# ML estimates for possibly hypothetical materials

Calculations on a (001) slab of tetragonal Pd4Cr3 (I4/mmm, #139) with an ML model of the study of adsorption in HSE06 (starting from r2SCAN's structures) yield a ΔE_H* (HSE06) of -0.34 eV.
Calculations on the (11-26) surface of Zr6Nb5Zn4Co15 (R3m) with ML-RPBE yield a H adsorption energy (RPBE) of -0.83 eV.
Calculations on a (10-1) slab of monoclinic Hf4O5H6 (P21/m, #11) with ML-r2SCAN meta-GGA yield a r2SCAN-calculated adsorption energy E_ads for OH of -0.92 eV.
Calculations on a (001) slab of orthorhombic HfTeSe3 (Pnma, #62) with an ML model of the study of adsorption in HSE06+D4 (starting from r2SCAN+rVV10's structures) yield an energy of adsorption of CO from the D4-corrected HSE06 hybrid functional of -0.17 eV.
Calculations on the (201) surface of Nb6CrRu5 (Cmmm) with ML-r2SCAN meta-GGA yield an O adsorption energy (r2SCAN) of -2.48 eV.
With an ML model of the study of adsorption in HSE06 (starting from r2SCAN's structures), we obtain for a (100) slab of monoclinic Ni5Se2 (C2/c, #15) a ΔE_C* (HSE06) of 2.91 eV.
With ML-RPBE, we obtain for a (2-1-11) slab of trigonal NiBi2SrSe5 (P3, #143) a H adsorption energy (RPBE) of 0.10 eV.
Calculations on a (105) slab of tetragonal Pt2ZnCr2 (I4mm, #107) with ML-r2SCAN meta-GGA yield a F adsorption energy (r2SCAN) of -1.47 eV.
Calculations on the (0001) surface of Co3Ga25 (R-3m) with ML-RPBE yield a *CH3 adsorption energy ΔE from RPBE of 0.78 eV.
Calculations on a (132) slab of orthorhombic Ag3TeSe2 (Imm2, #44) with an ML model of the study of adsorption in HSE06+D4 (starting from r2SCAN's structures) yield an adsorption energy of chlorine from HSE06 with the D4 dispersion correction of 0.05 eV.
With an ML model of the study of adsorption in HSE06+D4 (starting from r2SCAN's structures), we obtain for a (100) slab of wurtz-stannite MgCu2SiS4 an adsorption energy of oxygen from HSE06 with the D4 dispersion correction of 1.43 eV.
With ML-r2SCAN meta-GGA, we obtain for a (011) slab of monoclinic V3Tm2Ge4 (P21/c, #14) a F adsorption energy (r2SCAN) of -2.78 eV.
Calculations on the (100) surface of YRh (Pm-3m) with ML-r2SCAN meta-GGA yield a F adsorption energy (r2SCAN) of -2.65 eV.
Calculations on the (201) surface of Lu2Pd2Zn (P4/mbm) with an ML model of the study of adsorption in HSE06+D4 (starting from r2SCAN's structures) yield an adsorption energy of hydrogen from HSE06 with the D4 dispersion correction of -0.67 eV.
With ML-RPBE, we obtain for a (111) slab of orthorhombic Ti4F2Sn5 (Amm2, #38) a *OH adsorption energy ΔE from RPBE of -1.24 eV.
Calculations on a (221) slab of orthorhombic Cu3Ni5 (Cmmm, #65) with an ML model of the study of adsorption in HSE06+D4 (starting from r2SCAN+rVV10's structures) yield an energy of adsorption of CO from the D4-corrected HSE06 hybrid functional of -2.13 eV.
With ML-RPBE, we obtain for a (10-10) slab of hexagonal Cu2In5La (P63/mmc, #194) a *CO adsorption energy ΔE from RPBE of -0.56 eV.
Calculations on a (100) slab of cubic TiC (Fm-3m, #225) with an ML model of the study of adsorption in HSE06+D4 (starting from r2SCAN's structures) yield an adsorption energy of chlorine from HSE06 with the D4 dispersion correction of -0.66 eV.
Calculations on a (100) slab of orthorhombic Sc2SnPt3 (Cmcm, #63) with ML-RPBE yield a H adsorption energy (RPBE) of -0.32 eV.
Calculations on the (101) surface of Zr2Pt2W (P42/mnm) with ML-RPBE yield a N adsorption energy (RPBE) of -1.91 eV.
With ML-RPBE, we obtain for a (10-3) slab of monoclinic TmPrS3 (P21/m, #11) a N adsorption energy (RPBE) of 1.80 eV.
With an ML model of the study of adsorption in HSE06 (starting from r2SCAN's structures), we obtain for a (110) slab of monoclinic SnCuNaS3 (P21/m, #11) a ΔE_Cl* (HSE06) of 0.00 eV.
Calculations on the (331) surface of Zr6Tc3IrRu2 (Fm-3m) with ML-RPBE yield a *COOH adsorption energy ΔE from RPBE of -1.96 eV.
Calculations on a (010) slab of monoclinic GaNaSb2 (P21/c, #14) with an ML model of the study of adsorption in HSE06+D4 (starting from r2SCAN's structures) yield an energy of adsorption of CO from the D4-corrected HSE06 hybrid functional of -0.25 eV.
Calculations on a (111) slab of orthorhombic Fe9Th2As4P (Pmm2, #25) with ML-r2SCAN meta-GGA yield a F adsorption energy (r2SCAN) of -2.21 eV.
Calculations on a (301) slab of tetragonal RhBa2H2 (I4/mmm, #139) with an ML model of the study of adsorption in HSE06+D4 (starting from r2SCAN's structures) yield an adsorption energy of sulfur from HSE06 with the D4 dispersion correction of -2.73 eV.
With ML-r2SCAN meta-GGA, we obtain for a (511) slab of cubic Tc8Ti3LuTe4 (Fm-3m, #225) a H adsorption energy (r2SCAN) of -1.02 eV.
With ML-r2SCAN meta-GGA, we obtain for the (101) surface of ScRuSn (I4/mmm) a N adsorption energy (r2SCAN) of -1.32 eV.
Calculations on a (103) slab of tetragonal AuNi4La2Ge3 (P4mm, #99) with ML-RPBE yield a *CO adsorption energy ΔE from RPBE of -1.33 eV.
With ML-RPBE, we obtain for the (100) surface of Zr2ZnBi2As (P4/mcc) a H adsorption energy (RPBE) of -0.27 eV.
Calculations on a (001) slab of orthorhombic Ni5Cr (Cmmm, #65) with ML-RPBE yield a *COOH adsorption energy ΔE from RPBE of -0.92 eV.
Calculations on the (0001) surface of Lu4In2O9 (P-3c1) with an ML model of the study of adsorption in HSE06+D4 (starting from r2SCAN+rVV10's structures) yield an adsorption energy of hydrogen from HSE06 with the D4 dispersion correction of 0.06 eV.